Estimates for ideal, clean interfaces

Calculations on Cmcm CaAg(010) on Pnma NiGe(101) with ML-predicted r²SCAN+rVV10 yield an ideal work of separation of 2.09 J m⁻².

With ML-predicted r²SCAN+rVV10, we obtain for the Cu(111)–scheelite-type HfGeO4(112) interface (remark: this method failed a lab check: a work of adhesion's change between two substrates) an ideal work of separation of 1.65 J m⁻².

Calculations on P4/mmm CoPt(001) on Pnnm FeAs2(001) with ML-predicted r²SCAN+rVV10 (remark: this method failed a lab check: work of separation) yield an ideal work of separation of 3.46 J m⁻².

Calculations on the La(001)–tungsten carbide-type MoC(10−11) interface with ML-predicted r²SCAN+rVV10 (remark: this method has passed no lab check, and failed one on pairs that react) yield an ideal work of separation of 3.08 J m⁻².

With ML-predicted r²SCAN+rVV10, we obtain for bcc Na(100) on cubic MgSe(100) (remark: this method failed a lab check: work of separation) an ideal work of separation of 0.47 J m⁻².

Calculations on cubic LaSe(100) on cubic MgAu(110) with ML-predicted r²SCAN+rVV10 yield an ideal work of separation of 1.17 J m⁻².

With ML-predicted r²SCAN+rVV10, we obtain for rhombohedral KErTe2(0001) on perovskite YScO3(001) an ideal work of separation of 0.38 J m⁻².

Calculations on β-Ta2N(10-10) on hexagonal Pt2B(0001) with ML-predicted r²SCAN+rVV10 yield an ideal work of separation of 4.21 J m⁻².

With ML-predicted r²SCAN+rVV10, we obtain for P6222 NbGe2(10-10) on I4/mcm Fe2B(101) an ideal work of separation of 3.43 J m⁻².

Calculations on cubic LiZn(100) on cubic ZrN(100) with ML-predicted r²SCAN+rVV10 yield an ideal work of separation of 1.68 J m⁻².

With ML-predicted r²SCAN+rVV10, we obtain for AlB2-type ThNi2(10-11) on hexagonal Ru(0001) an ideal work of separation of 4 J m⁻².

With ML-predicted r²SCAN+rVV10, we obtain for the Sr(111)–rock salt-type HfN(001) interface (remark: this method has passed no lab check, and failed one on pairs that react) an ideal work of separation of 1.05 J m⁻².

Calculations on B2 PrMg(100) on WC-type ZrTe(10-10) with ML-predicted r²SCAN+rVV10 yield an ideal work of separation of 1.73 J m⁻².

With ML-predicted r²SCAN+rVV10, we obtain for B27-TiB(101) on zircon-type TbVO4(110) (remark: this method failed a lab check: work of separation) an ideal work of separation of 2.66 J m⁻².

Calculations on Fm-3m Al(100) on Pnma PdSi(011) with ML-predicted r²SCAN+rVV10 yield an ideal work of separation of 2.1 J m⁻².

With ML-predicted r²SCAN+rVV10, we obtain for orthorhombic Ti3B4(001) on hexagonal TaB2(0001) an ideal work of separation of 4.26 J m⁻².